Estimates, from a fitted model

For each compound: ML-estimated volume modulus [GPa]; ML-estimated melting temperature T_m [K]; ML-estimated highest phonon frequency [THz]; ML-estimated linear thermal expansion coefficient [ppm/K]
SiS0.01O1.99: 39 1500 35.2 12.4
Ti4N5: 260 2300 21.0 9.0
InPrO4: 180 1900 20.6 9.5
CoAl4MnO8: 210 2000 23.8 6.9
AuAlO2: 200 1900 22.2 7.5
MgSe2: 58 1200 8.74 13.6
Os2Sr: 160 2000 7.31 9.0
Rb2Pd3S3.9O0.1: 25 1100 13.6 26.9
vanadium antimonide: 80 1600 7.47 11.5
Al2Mg3Ge3O12: 160 1900 27.4 6.7
CdO2Ag2: 90 1100 14.4 12.9
TeSn2O: 34 930 11.5 17.8
TeNi7: 160 1500 8.14 13.3
ScSrBa4OF11: 66 1500 16.0 17.2
B7Sb2H9Si0.3C1.7: 22 650 92.0 18.4
SiRh3: 250 1700 10.5 10.1
Cs3AlSb2: 14 910 9.47 29.7
Al0.34Fe0.66O2H: 160 1200 56.7 9.7
FeSCl: 30 910 13.6 18.9
Be2Si0.92Ge0.08O4 (R-3, No. 148): 200 2000 33.9 5.2
Zn0.97Fe0.03Se: 64 1700 6.62 7.6
ZnGeSb2: 57 770 7.10 7.6
Li3MgH5: 33 820 37.8 23.5
OsSrCa2O6: 130 1900 22.6 10.4